# Output of a DFT surrogate (not calculations)

| Compound | Symmetry | Theory | Transport spin polarization [%] |
|---|---|---|---|
| Sr2YReO6 | Fm-3m | ML-r²SCAN | 100 |